Estimated by a model fitted to DFT

formula, functional, remark, result
Al(100)/PrScO3(001) interface, ML-r2SCAN+rVV10, this method failed a lab check: work of separation, work of separation (WoS) 1.48 J/m2
Ba(110)/scheelite-structured LiYF4(101) interface, ML-r2SCAN+rVV10, this method failed a lab check: a work of adhesion's change between two substrates, interfacial cleavage energy 0.52 J/m2
TiAl(001)/SrWO4(101) interface, ML-r2SCAN+rVV10, this method failed a lab check: work of separation, work of separation (WoS) 1.39 J/m2
I41/a SrZnF4(101) on I41/amd TaBO4(100), ML-r2SCAN+rVV10, -, work of separation (WoS) 1.48 J/m2
Au(111)/Cu(100) interface, ML-r2SCAN+rVV10, -, work of separation (WoS) 3.04 J/m2
Cu6Sn5(001)/SrMnO3(110) interface, ML-r2SCAN+rVV10, this method failed a lab check: work of separation, work of separation (WoS) 1.57 J/m2
V2AlC(10-10)/Te(10-10) interface, ML-r2SCAN+rVV10, this method failed a lab check: work of separation, work of separation (WoS) 1.42 J/m2
YAg(110)/ScF3(110) interface, ML-r2SCAN+rVV10, this method failed a lab check: work of separation, work of separation (WoS) 0.99 J/m2
R-3c Ti2O3(11-20) on Fm-3m Ir(100), ML-r2SCAN+rVV10, -, work of separation (WoS) 3.12 J/m2
Fm-3m YSe(100) on I4/mcm TlInSe2(110), ML-r2SCAN+rVV10, this method failed a lab check: work of separation, work of separation (WoS) 1.24 J/m2
Nb3Al2C(100)/Mo3Si(100) interface, ML-r2SCAN+rVV10, -, work of separation (WoS) 4.83 J/m2
BeO(0001)A/CdTe(111)A interface, ML-r2SCAN+rVV10, -, work of separation (WoS) 0.52 J/m2
Ag(001)/ilmenite-structured ZnTiO3(10−14) interface, ML-r2SCAN+rVV10, this method failed a lab check: a work of adhesion's change between two substrates, interfacial cleavage energy 0.82 J/m2
NbRh3(100)/V3Sn(100) interface, ML-r2SCAN+rVV10, -, work of separation (WoS) 4.81 J/m2
AlGaN2(100) [wurtzite (11-20)]/Ba3W2O9(11-20) interface, ML-r2SCAN+rVV10, -, work of separation (WoS) 0.82 J/m2
R-3 CaSnF6(01-12) on P63mc InN(0001)A, ML-r2SCAN+rVV10, -, work of separation (WoS) 1.09 J/m2
Ti5Te4(100)/BaNbO3(100) interface, ML-r2SCAN+rVV10, -, work of separation (WoS) 0.51 J/m2
P-3m1 Ta2C(0001) on P63/mmc CaIn2P2(0001), ML-r2SCAN+rVV10, this method failed a lab check: work of separation, work of separation (WoS) 2.69 J/m2
Cmcm ScGe(001) on R-3m Cs2O(10-14), ML-r2SCAN+rVV10, this method failed a lab check: work of separation, work of separation (WoS) 1.24 J/m2
P6/mmm ThNi2(10-10) on Cmcm Fe3Al2Si4(010), ML-r2SCAN+rVV10, -, work of separation (WoS) 4.77 J/m2
HfH2(112)/AgSbF6(110) interface, ML-r2SCAN+rVV10, this method failed a lab check: work of separation, work of separation (WoS) 3.49 J/m2
Ag(111)/Ir(100) interface, ML-r2SCAN+rVV10, -, work of separation (WoS) 3.52 J/m2
Ni3Se2(11-20)/GaGeTe(0001) interface, ML-r2SCAN+rVV10, this method failed a lab check: work of separation, work of separation (WoS) 1.06 J/m2
I4/mmm HfH2(101) on P21/m ZrTe3(001), ML-r2SCAN+rVV10, -, work of separation (WoS) 1.02 J/m2